NiCuGe [P4/nmm] was studied in ML-DFT-r2SCAN, where its intrinsic resistivity at 300 K equals 10.7 μΩ·cm.

Within ML-HSE06 with spin–orbit coupling, GaAs0.125P0.875/InAs0.1875P0.8125 on InP(001) (remark: this method failed a lab check) is found to have a conduction-band offset (InAs0.1875P0.8125 minus GaAs0.125P0.875) of -0.13 eV.

Within ML-HSE06 with spin–orbit coupling, the GaAs–ZnCdSe (Zn content 6.25%) heterointerface grown on InAs(001) (remark: this method failed a lab check) is found to have a valence-band offset (GaAs minus Zn0.0625Cd0.9375Se) of 1.04 eV.

YNSi(010) surface [Cmcm] was studied in ML-DFT-r2SCAN, where its E_vac − E_F equals 3.93 eV.